Rough figures, taken from calculations and perturbed at random.

For zinc substituted for germanium or silicon at the interface of Ge grown on Si(111) (incorporated dose: 1.95x10^14 at/cm2), approximate DFT-HSE06 gives the segregation energy from bulk Si as -1.00 eV.
As for a pair made of silicon-site aluminum and a silicon vacancy in 4H-SiC (remark: Al_Si–v_Si(0) can rearrange into a lower defect; Al_Si–v_Si can rearrange into a lower defect; v_Si can rearrange into a lower defect), the pair binding energy (energy released on pairing) for neutral pair from neutral constituents with approximate DFT-HSE06 comes out at 0.1 eV.
The approximate DFT-r2SCAN value of the (−2/−3) thermodynamic transition level above the valence band edge for a pair made of hafnium-site lutetium and hafnium-site titanium in m-HfO2 is about 4.70 eV.
The approximate r2SCAN with HSE06 band edges functional places the n-type SBH for ZrRu on ZnSe(001) (remark: this method failed its lab check) at 0.79 eV.
Q: What is the approximate r2SCAN+rVV10 with HSE06 band edges band offset VBM(bottom layer) − VBM(top layer) for the In2Se3-up/BiTeI vdW heterojunction (remark: this method failed a lab check: barrier for holes)? A: about 0.60 eV.
If you need the solute-vacancy binding energy (positive when binding is favorable) for the ruthenium–vacancy pair moving on the tungsten sublattice in W, approximate DFT-r2SCAN gives 0.5 eV.
Note on sample 10 of the Si/amorphous Ti0.50Si0.50 junction with Si replaced by Sn at site 1 of the film (neighbour shell of 1 Ti and 3 Si): impurity segregation energy from the bulk with approximate HSE06 + spin-orbit coupling is about -0.35 eV.
In the case of SnO on HfSeS (remark: this method failed a lab check: barrier for holes), the band offset VBM(bottom layer) − VBM(top layer) from approximate r2SCAN+rVV10 with HSE06 band edges is about 0.47 eV.
The approximate DFT-HSE06 pair binding energy (energy released on pairing) for EF at the CBM for N on O's site next to Nb on Hf's site in monoclinic HfO2 (P21/c) is -0.46 eV.
This section concerns a pair made of yttrium-site calcium and oxygen-site nitrogen in cubic Y2O3 (#206), whose metastable (+1/0) thermodynamic transition level below the conduction band edge in approximate DFT-HSE06 is about 3.23 eV.
The approximate DFT-HSE06 number for the metastable (0/−1) thermodynamic transition level below the conduction band edge of a pair made of silicon-site phosphorus and oxygen-site sulfur in α-quartz SiO2 is 2.51 eV.
The table lists the approximate DFT-r2SCAN segregation energy from bulk Si for the Ge/Si(110) heterojunction with Na incorporated interstitially at the interface (incorporated dose: 1.59x10^14 at/cm2) as about -0.43 eV.
Entry for a VH2(110) contact to AcBr3(10-11) (remark: this method failed a lab check: a barrier's change between two metals on one substrate): approximate r2SCAN+rVV10 with HSE06 band edges p-type SBH = about 3.7 eV.
